Surrogate-model predictions

Compound; System; Functional; Migration enthalpy [eV]
SiC; Mg_int [+2], 4H; surrogate r2SCAN; 2.49